crystal & symmetry & functional & elastic shear modulus [GPa] \\
\hline
Y2Rh3AuSn2 & P-4m2 & ML-r2SCAN+rVV10 & 32.8 \\
ZrTe2S6 & C2/m & ML-r2SCAN meta-GGA & 15.0 \\
C$_3$H$_5$ClCuN$_3$S & P2$_1$/c & ML-r2SCAN+rVV10 & 6.9 \\
La$_4$In$_3$C$_2$ & P2/m & ML-r2SCAN meta-GGA & 25.2 \\
Cs$_3$LiNdAs$_3$O$_{11}$ & P-1 & ML-r2SCAN meta-GGA & 17.1 \\
CaCu4Co2 & I4/mmm & ML-r2SCAN meta-GGA & 47.7 \\
Ba$_2$La$_2$GaFe$_3$O$_{11}$ & P2$_1$/c & ML-r2SCAN+U & 62 \\
Rb$_2$Sr$_{22}$Zr$_8$O$_{39}$ & P2/m & ML-r2SCAN meta-GGA & 47.6 \\
La$_2$Ru$_3$RhFe$_4$ & P-4m2 & ML-r2SCAN meta-GGA & 35.0 \\
Ti$_6$Ni$_2$CS$_3$ & P-3m1 & ML-r2SCAN meta-GGA & 78 \\
LaPt2GaAl & I-4m2 & ML-r2SCAN meta-GGA & 21.1 \\
Ta$_3$GaB & Cmcm & ML-r2SCAN meta-GGA & 132 \\